CuBe2BSe4 in I-42m, tetragonal was studied in ML-r²SCAN, where its high-frequency dielectric constant ε∞ (r2SCAN) equals 6.92.